Neural-network predictions for real and hypothetical materials (not simulated directly)

Within ML-DFT (r2SCAN), Na<sub>3</sub>GaF<sub>6</sub> [C2/c] is found to have an effective mass of a hole (m*<sub>h</sub>) of 22.0 mₑ.
Within ML-r2SCAN+rVV10, a-GeTeSeS (atomic ratio Ge:Te:Se:S = 65:12:17:6) (remark: a learned potential made the glass) is found to have a formation energy relative to the pure elements of 0.03 eV per atom.
Fe(110) on Hf-ended SrHfO3(010) (orthorhombic perovskite structure) was studied in ML-r2SCAN+rVV10 with HSE06 band edges, where its n-type Schottky barrier height equals 2.28 eV.
Within ML-r2SCAN+rVV10 with HSE06 band edges, a film of Ta<sub>2</sub>B(001) on cubic LaAlO<sub>3</sub>(100), fit 2 (remark: this method failed a lab check) is found to have an n-type Schottky barrier height of 0.84 eV.
Nb<sub>3</sub>Te on top of diamond(100) was studied in ML-r2SCAN with HSE06 band edges (remark: this method failed a lab check), where its n-type Schottky barrier height equals 3.87 eV.
Within ML-DFT (r2SCAN), Tl<sub>2</sub>Ba<sub>2</sub>GeSe<sub>5</sub> [I4/m] is found to have an ion-clamped dielectric constant (r²SCAN) of 7.00.
CdSbO<sub>3</sub> [R3] was studied in ML-DFT (r2SCAN), where its low-frequency dielectric constant equals 22.2.
Within ML-DFT (r2SCAN), Sr<sub>2</sub>PdPt<sub>4</sub>In<sub>3</sub> [P-4m2] is found to have an estimated E<sub>gap</sub> of 0.00 eV.